Rough figures, taken from calculations and perturbed at random.

The value we adopt for the approximate r2SCAN top of the highest hop in which the guest moves of diffusion of O-site C via O vacancies in O₂Zr (P2₁/c, monoclinic, neutral) is 3.5 eV.
The approximate r2SCAN functional places the top of the highest hop in which the guest moves for diffusion of Zn-site Si via Zn vacancies in SZn (F-43m, zinc-blende, neutral) at 2.5 eV.
The entry for diffusion of O-site N via O vacancies in La₂O₃ (P-3m1, hexagonal, +1 charge state) records the approximate r2SCAN top of the highest hop in which the guest moves as about 0.8 eV.
The approximate HSE06 data give the top of the highest hop in which the guest moves for diffusion of O-site F via O vacancies in In₂O₃ (Ia-3, bixbyite, +1 charge state) (remark: r2SCAN's barrier changed by -0.48 eV from the smaller supercell to the larger, so it may not be converged in the cell's size; The final single points moved r2SCAN's barrier by +0.17 eV, so it depends on the k-points, or on which electronic state a run finds; At the lowest form or the saddle a carrier is only weakly bound, and spreads over much of the supercell) as 0.76 eV.
